Machine-learning estimates, not calculations

ML-predicted r²SCAN run on WS2 in P63/mmc, Zr migration by the interstitial mechanism, bulk 2H, charge 0 finished: migration barrier = 1.51 eV
ML-estimated HSE06 run on wurtzite GaN, diffusion of interstitial arsenic, charge state +1 finished: migration barrier = 1.21 eV
estimated r²SCAN run on zinc-blende ZnTe, diffusion of interstitial carbon, charge state -2 finished: migration barrier = 0.77 eV
surrogate HSE06 run on HfO2 in P21/c, In migration by the interstitial mechanism, monoclinic, charge +3 finished: migration barrier = 2.39 eV
ML-r²SCAN run on fluorite-type CaF2, diffusion of interstitial tantalum, charge state +1 finished: migration barrier = 1.68 eV
estimated HSE06 run on 4H-SiC, diffusion of the Co_{C}-V_{C} complex, charge state -1 finished: migration barrier = 4.18 eV
surrogate HSE06 run on orthorhombic YF3, diffusion of interstitial antimony, charge state +3 finished: migration barrier = 1.54 eV
surrogate HSE06 run on β-Ga2O3, diffusion of the Na_{Ga}-V_{Ga} complex, charge state -5 finished: migration barrier = 1.92 eV
ML-r²SCAN run on Ta in Im-3m, Lu migration by the vacancy mechanism, bcc, on Ta's site, paired with a vacancy of Ta finished: migration barrier = 1.02 eV
surrogate HSE06 run on SiGe in F-43m, S migration by the interstitial mechanism, ordered zinc-blende, charge +2 finished: migration barrier = 1.57 eV
ML-estimated HSE06 run on Cu2O in Pn-3m, Hf migration by the interstitial mechanism, cuprite, charge +2 finished: migration barrier = 0.79 eV
ML-estimated HSE06 run on zinc-blende GaSb, diffusion of the Cd_{Ga}-V_{Ga} complex, charge state -2 finished: migration barrier = 1.82 eV
ML-r²SCAN run on rock-salt TiC, diffusion of the Re_{Ti}-V_{Ti} complex finished: migration barrier = 5.1 eV
ML-r²SCAN run on SnO in P4/nmm, Ti migration by the interstitial mechanism, tetragonal, charge +3 finished: migration barrier = 1.04 eV
surrogate r²SCAN run on corundum Al2O3, diffusion of interstitial chlorine, charge state +3 finished: migration barrier = 2.65 eV
surrogate r²SCAN run on bixbyite In2O3, diffusion of the Se_{O}-V_{O} complex, charge state 0 finished: migration barrier = 2.95 eV
estimated r²SCAN run on zircon-type HfSiO4, diffusion of interstitial platinum, charge state +1 finished: migration barrier = 0.77 eV
estimated HSE06 run on zinc-blende GaAs, diffusion of interstitial palladium, charge state +2 finished: migration barrier = 0.71 eV
surrogate r²SCAN run on BeO in P63mc, Ga migration by the vacancy mechanism, wurtzite, on Be's site, paired with a vacancy of Be, charge -1 finished: migration barrier = 2.02 eV
surrogate HSE06 run on monoclinic ZrO2, diffusion of the Be_{Zr}-V_{Zr} complex, charge state -6 finished: migration barrier = 1.89 eV
surrogate r²SCAN run on zinc-blende ZnS, diffusion of the Ta_{Zn}-V_{Zn} complex, charge state -2 finished: migration barrier = 1.69 eV
surrogate HSE06 run on zinc-blende BAs, diffusion of interstitial niobium, charge state +3 finished: migration barrier = 2.6 eV
ML-predicted HSE06 run on La2O3 in P-3m1, Cl migration by the vacancy mechanism, hexagonal, on O's site, paired with a vacancy of O, charge +1 finished: migration barrier = 2.76 eV
ML-predicted HSE06 run on anatase TiO2, diffusion of the Ni_{Ti}-V_{Ti} complex, charge state +2 finished: migration barrier = 2.61 eV
ML-predicted r²SCAN run on diamond-cubic C, diffusion of interstitial oxygen, charge state +2 finished: migration barrier = 3.98 eV
ML-HSE06 run on Ge in Fd-3m, Hf migration by the interstitial mechanism, diamond-cubic, charge +2 finished: migration barrier = 1.53 eV
ML-predicted r²SCAN run on LaAlO3 in R-3c, Fe migration by the interstitial mechanism, rhombohedral, charge +2 finished: migration barrier = 1.85 eV
ML-estimated r²SCAN run on GaP in F-43m, Zr migration by the vacancy mechanism, zinc-blende, on Ga's site, paired with a vacancy of Ga, charge -2 finished: migration barrier = 2.15 eV
surrogate r²SCAN run on fluorite-type NiSi2, diffusion of the Mn_{Si}-V_{Si} complex finished: migration barrier = 2.04 eV
surrogate HSE06 run on wurtzite ZnO, diffusion of interstitial silicon, charge state +2 finished: migration barrier = 1.05 eV
ML-HSE06 run on tetragonal SrTiO3, diffusion of the As_{O}-V_{O} complex, charge state +1 finished: migration barrier = 1.85 eV
estimated r²SCAN run on TaC in Fm-3m, S migration by the vacancy mechanism, rock-salt, on C's site, paired with a vacancy of C finished: migration barrier = 3.6 eV